These calculated values have been blurred a little, so none is exact.

The transition level above valence band (-1/-2) that approximate PBE0 assigns to Al on Si's site next to Al on Si's site in β-Si3N4 (P63/m) is 1.7 eV.
The approximate r2SCAN+rVV10 with HSE06 band edges functional places the valence offset (film less substrate) for Cmc21 SrBi2Ta2O9(100) on F-43m GaAs(100) at about -3.23 eV.
Turning to substitutional C on Ge or Si sites at the Ge/Si(110) interface (1.59×10¹⁴ atoms/cm²), the approximate r2SCAN segregation energy (from the interior of Ge) amounts to -0.3 eV.
For reference, the approximate r2SCAN (Ansatz, on a learned potential's structure, coarse mesh) segregation energy per defect for the W Σ9(114) GB with interstitial O at site 1 is -2.0 eV.
The predicted segregation energy (from the interior of InP) for antimony substituted for arsenic or phosphorus at the interface between In0.5Al0.5As and the InP(001) substrate (0.72×10¹⁴ atoms/cm²), using approximate r2SCAN, is -0.1 eV.
Note that the approximate r2SCAN+rVV10 with HSE06 band edges valence offset (film less substrate) for monoclinic vanadium pentoxide (001) covered by trigonal bismuth phosphate (10-10) is 0.6 eV.
Note on the Sn–vacancy complex (SnIn–VAs) in CuAu-I ordered GaInAs2 (No. 115, chemically ordered alloy): binding energy (positive if they attract) (Fermi level at the conduction band's bottom) with approximate HSE06 is -0.03 eV.
Checked the approximate r2SCAN migration barrier (along [0 1 0]) for diffusion of interstitial Li in orthorhombic yttrium fluoride (+1 charge state) and got about 1.23 eV.
Property: binding energy (positive if they attract) (between neutral defects); system: the H–O complex (H(i)–O(i)) in silicon; approximate HSE06 value: about -0.2 eV.
Approximate HSE06 binding energy (positive if they attract) (between neutral defects) for the B–Be complex (BC–BeC) in carbon (No. 227): about 1.74 eV.
Applied to the F–O complex (FN–ON) in gallium nitride, approximate HSE06 gives the metastable transition level below conduction band (+2/+1) as about 1.83 eV.
For the segregation energy (from the interior of Ge) of Cl_i at the Ge/Si(110) heterointerface (1.59×10¹⁴ atoms/cm²) (remark: another sort of site lies lower), approximate r2SCAN yields 0.05 eV.
The approximate r2SCAN (VASP, unrelaxed) number for the shift of the electron barrier of sample 14 of silicon contacted by amorphous Ti0.50Si0.50 with the Si atom at site 3 of plane 1 (adjacent to 4 Ti and 2 Si) replaced by Ga is 0.10 eV.
The metastable transition level below conduction band (+1/0) for Ca on Hf's site next to interstitial Li in monoclinic HfO2 (P21/c) (remark: the host may rearrange around Ca_Hf–Li_i(+1)), according to approximate HSE06, is 4.35 eV.
Evaluating the vacancy formation energy for Pd migration by the vacancy mechanism in Ti (P63/mmc, hcp, on Ti's site, paired with a vacancy of Ti) with approximate r2SCAN gives 2.5 eV.
Approximate HSE06 puts the migration barrier (along [0 0 1]) for Be migration by the interstitial mechanism in GeO2 (P3121, α-quartz, charge +2) at 0.5 eV.
In the approximate r2SCAN description of a (10-11) grain boundary in Ru with a vacancy at the tight site, the segregation energy per defect is about -1.3 eV.
